Machine-learning estimates, not calculations

Mn at a site normally held by B immediately neighbouring the H_i defect in c-BN was studied in ML-estimated HSE06, where its binding energy of the pair in charge state 0 equals 2.52 eV.
B on the C site next to an extra, interstitial Fe atom in 4H-SiC (P63mc) was studied in surrogate HSE06, where its binding energy for all-neutral constituents equals 2.6 eV.
The nearest-neighbour configuration of a single N vacancy and an extra O atom between lattice sites in wurtzite GaN was studied in estimated HSE06, where its equilibrium binding energy at the conduction band's bottom equals 2.72 eV.
B on Si's site next to I on N's site in sinoite (Si2N2O) was studied in ML-estimated HSE06, where its binding energy (positive if they attract) (between neutral defects) equals 4.16 eV.